Q: What does ML-r2SCAN+U give for Ni2V3Ga(PO4)6 [R3]?
A: The estimated least direct gap slope with log volume is 0.2 eV.

Q: What does ML-r2SCAN+U give for Ba₂ZrMoO₆ [Cm, no. 8]?
A: The estimated least direct gap slope with log volume is 1.5 eV.

Task: estimate the ML-r2SCAN+rVV10 result for KGdSe₂ [R3̄m, no. 166].
Answer: estimated least direct gap slope with log volume 1.8 eV

Task: estimate the ML-DFT (r2SCAN) result for K₂CdAs₄O₁₂ [Cc, no. 9].
Answer: estimated least direct gap slope with log volume -1.8 eV

Task: estimate the ML-r2SCAN+U result for CoTa2O6 [P-31m].
Answer: estimated least direct gap slope with log volume 2.6 eV

Task: estimate the ML-r2SCAN+U result for Ca5La2Mn8O24 [Pm].
Answer: estimated least direct gap slope with log volume -4.2 eV

Task: estimate the ML-r2SCAN+rVV10 result for Bi₂SeS₂ [R3m, no. 160].
Answer: estimated least direct gap slope with log volume 3.8 eV

Task: estimate the ML-DFT (r2SCAN) result for Y11AlF36 [P1].
Answer: estimated least direct gap slope with log volume -4.0 eV

Q: What does ML-DFT (r2SCAN) give for CaHf₂MoO₈ [Cmmm, no. 65]?
A: The estimated least direct gap slope with log volume is -2.4 eV.

Q: What does ML-r2SCAN+U give for Rb2AuMoF6 [Fm-3m]?
A: The estimated least direct gap slope with log volume is -0.6 eV.

Q: What does ML-r2SCAN+rVV10 give for ordered BaTe₀.₇₅Se₀.₂₅ [P2/c, no. 13]?
A: The estimated least direct gap slope with log volume is 2.1 eV.

Q: What does ML-DFT (r2SCAN) give for LiBeB₄AsS₁₀ [P1, no. 1]?
A: The estimated least direct gap slope with log volume is -0.2 eV.

Q: What does ML-r2SCAN+rVV10 give for Na₂FeSnTe₄ [Cm, no. 8]?
A: The estimated least direct gap slope with log volume is 0.3 eV.

Q: What does ML-r2SCAN+rVV10 give for C10H12Cu2S10O2 [P21/c]?
A: The estimated least direct gap slope with log volume is 0.3 eV.

Q: What does ML-r2SCAN+rVV10 give for ScSbO₄ [I4₁/a, no. 88]?
A: The estimated least direct gap slope with log volume is -5.3 eV.

Task: estimate the ML-DFT (r2SCAN) result for Ba₃WO₆ [P2₁/c, no. 14].
Answer: estimated least direct gap slope with log volume -1.7 eV

Task: estimate the ML-r2SCAN+rVV10 result for RbSbP₂S₆ [P2₁, no. 4].
Answer: estimated least direct gap slope with log volume 1.0 eV

Task: estimate the ML-DFT (r2SCAN) result for Ag₂SnF₆ [P4₂/mnm, no. 136].
Answer: estimated least direct gap slope with log volume 2.9 eV

Task: estimate the ML-r2SCAN+rVV10 result for BaV₂O₆ [C2/m, no. 12].
Answer: estimated least direct gap slope with log volume 0.1 eV

Task: estimate the ML-DFT (r2SCAN) result for ZrW₂O₈ [Pmn2₁, no. 31].
Answer: estimated least direct gap slope with log volume -0.9 eV

Q: What does ML-DFT (r2SCAN) give for ordered Ba₀.₅Ca₀.₅O₂ [P1̄, no. 2]?
A: The estimated least direct gap slope with log volume is -1.9 eV.

Q: What does ML-r2SCAN+rVV10 give for H2SO3 [P212121]?
A: The estimated least direct gap slope with log volume is 0.0 eV.

Q: What does ML-r2SCAN+U give for Ni₅Mn₂O₂(PO₄)₄ [C2, no. 5]?
A: The estimated least direct gap slope with log volume is -1.8 eV.

Task: estimate the ML-r2SCAN+U result for InFe₂Co₃F₁₈ [P3̄1c, no. 163].
Answer: estimated least direct gap slope with log volume -0.6 eV